Machine-learning estimates, not calculations

ML-r²SCAN+rVV10 predicts that I4/m Zr5Te4(100) on I41/amd YSi2(001) has a W$_{sep}$ of 0.79 J m⁻².
ML-r²SCAN+rVV10 predicts that Ta$_2$N (10$\bar{1}$0)/NbB$_2$ (11$\bar{2}$0) has a W$_{sep}$ of 4.2 J m⁻².
ML-r²SCAN+rVV10 predicts that NiCl$_2$ (0001)/PbClF (001) has a W$_{sep}$ of 0.22 J m⁻².
ML-r²SCAN+rVV10 gives Ti (0001)/WC (10$\bar{1}$1) a W$_{sep}$ of 5.44 J m⁻².
ML-r²SCAN+rVV10 gives HfSiO$_4$ (110)/hexagonal MoTe$_2$ (0001) a W$_{sep}$ of 0.32 J m⁻².
ML-r²SCAN+rVV10 predicts that Cu$_2$HgSiSe$_4$ (010)/Si (111) has a W$_{sep}$ of 1.39 J m⁻².
ML-r²SCAN+rVV10 predicts that Cu$_3$Au (111)/Ti$_2$O$_3$ (0001) has a W$_{sep}$ of 2.09 J m⁻².
ML-r²SCAN+rVV10 gives FePt (001)/SrHg (110) a W$_{sep}$ of 2.55 J m⁻².
ML-r²SCAN+rVV10 gives TaMoN (001)/RuO$_2$ (100) a W$_{sep}$ of 2.8 J m⁻².
ML-r²SCAN+rVV10 gives Rh (110)/Sr$_2$Nb$_2$O$_7$ (010) (remark: this method failed a lab check: work of separation) a W$_{sep}$ of 1 J m⁻².
ML-r²SCAN+rVV10 predicts that ScPd$_3$ (110)/HfB$_2$ (0001) has a W$_{sep}$ of 5.25 J m⁻².
ML-r²SCAN+rVV10 predicts that Sr$_2$Ru$_3$O$_{10}$ (10$\bar{1}$)/Pt (110) has a W$_{sep}$ of 2.44 J m⁻².
ML-r²SCAN+rVV10 predicts that Pm-3m HoMg(100) on I4/mcm Fe2B(001) has a W$_{sep}$ of 3.98 J m⁻².
ML-r²SCAN+rVV10 gives GaSb (111)A/Mg$_2$Sn (111) a W$_{sep}$ of 0.94 J m⁻².
ML-r²SCAN+rVV10 predicts that Pt$_2$Si$_3$ (0001)/YP (100) has a W$_{sep}$ of 1.78 J m⁻².
ML-r²SCAN+rVV10 predicts that LiF (100)/BiCuS$_2$ (001) has a W$_{sep}$ of 0.21 J m⁻².
ML-r²SCAN+rVV10 gives MgI$_2$ (0001)/RuGa$_2$ (010) a W$_{sep}$ of 0.29 J m⁻².
ML-r²SCAN+rVV10 gives CoAl (111)/Ac (111) a W$_{sep}$ of 3.75 J m⁻².
ML-r²SCAN+rVV10 gives Cs2PtCl6(110) (Fm-3m)/BaAgSb(10-10) (P63/mmc) a W$_{sep}$ of 0.95 J m⁻².
ML-r²SCAN+rVV10 gives TiSi$_2$ (010) (Fddd)/PbO (100) (remark: this method failed a lab check: work of separation) a W$_{sep}$ of 0.52 J m⁻².
ML-r²SCAN+rVV10 predicts that AlInP$_2$ (112) [zincblende (110)]/NaMgF$_3$ (010) has a W$_{sep}$ of 0.53 J m⁻².
ML-r²SCAN+rVV10 predicts that LuMg (110)/hexagonal MoS$_2$ (0001) (remark: this method failed a lab check: work of separation) has a W$_{sep}$ of 1.46 J m⁻².
ML-r²SCAN+rVV10 predicts that W(110) on BaF2(110) (fluorite structure) (remark: this method failed a lab check: a work of adhesion's change between two substrates) has a W$_{sep}$ of 0.61 J m⁻².
ML-r²SCAN+rVV10 gives Fm-3m NbC(100) on P63/m Ba4Ta2O9(10-10) (remark: this method failed a lab check: work of separation) a W$_{sep}$ of 0.5 J m⁻².
ML-r²SCAN+rVV10 gives MnAl (201)/RbErO$_2$ (10$\bar{1}$4) (remark: this method failed a lab check: work of separation) a W$_{sep}$ of 1.23 J m⁻².
ML-r²SCAN+rVV10 predicts that FeNi$_3$ (100)/Ho (0001) has a W$_{sep}$ of 4.01 J m⁻².
ML-r²SCAN+rVV10 gives VTc (111)/TlSbTe$_2$ (0001) (remark: this method failed a lab check: work of separation) a W$_{sep}$ of 1.59 J m⁻².
ML-r²SCAN+rVV10 gives RuAl (111)/Te$_2$O$_5$ (001) (remark: this method failed a lab check: work of separation) a W$_{sep}$ of 2.11 J m⁻².
ML-r²SCAN+rVV10 gives TaIr$_3$ (111)/Co$_2$MnAl (110) a W$_{sep}$ of 4.89 J m⁻².
ML-r²SCAN+rVV10 gives ZrPtGe (001)/Ag$_2$BaSnS$_4$ (010) (remark: this method failed a lab check: work of separation) a W$_{sep}$ of 1.79 J m⁻².
ML-r²SCAN+rVV10 gives Fd-3m YPt2(100) on Cmcm ZrGe2(010) a W$_{sep}$ of 3.34 J m⁻².
ML-r²SCAN+rVV10 gives Pm-3m Ti3AlC(110) on Pm-3m ScAl3(100) a W$_{sep}$ of 3.37 J m⁻².